Machine-learning estimates, not calculations

C2/m TiO(201) on Pm-3m TiTc(110) | surrogate r2SCAN+rVV10 | work of separation: 3.25 J/m²
Fe(110) on SiO2(0001) (quartz structure) | surrogate r2SCAN+rVV10 (remark: this method failed a lab check: a work of adhesion's change between two substrates) | work of separation: 0.37 J/m²
NbSe₂(0001) on top of PbS(110) | surrogate r2SCAN+rVV10 (remark: this method failed a lab check: work of separation) | work of separation: 0.51 J/m²
SiO₂(101) (P4₃2₁2) on top of CuInS₂(110) | surrogate r2SCAN+rVV10 | work of separation: 1.53 J/m²
C2/m TaAs2(20-1) on P4132 Mo3Al2C(100) | surrogate r2SCAN+rVV10 | work of separation: 2.87 J/m²
bcc W(111) on top of Ni₃P(110) | surrogate r2SCAN+rVV10 | work of separation: 4.34 J/m²
Ni₃P(101) on top of hexagonal C(0001) | surrogate r2SCAN+rVV10 | work of separation: 0.64 J/m²
Ac(111) on top of InP(110) | surrogate r2SCAN+rVV10 (remark: this method failed a lab check: work of separation) | work of separation: 1.74 J/m²
Nb₄O₅(201) on top of NbSe₂(0001) | surrogate r2SCAN+rVV10 | work of separation: 1.54 J/m²
Pm-3m TbZn(110) on Fm-3m ScS(100) | surrogate r2SCAN+rVV10 | work of separation: 1.44 J/m²
I41/amd Zr9S2(001) on Cmcm CsCuO(100) | surrogate r2SCAN+rVV10 (remark: this method failed a lab check: work of separation) | work of separation: 1.35 J/m²
TiAl(101)/Al₂SiO₅(001) interface | surrogate r2SCAN+rVV10 (remark: this method failed a lab check: a work of adhesion's change between two substrates) | work of separation: 1.26 J/m²